## LaTi6Ga2C6 in No. 139
ML-r2SCAN results
bulk modulus: 162 GPa

## Rh8PdAu2 in No. 174
ML-r2SCAN results
bulk modulus: 231 GPa

## Sr3Co3N5 in No. 2
ML-PBEsol results
bulk modulus: 112 GPa

## MgZr(SO4)3 in No. 161
ML-r2SCAN results
bulk modulus: 65 GPa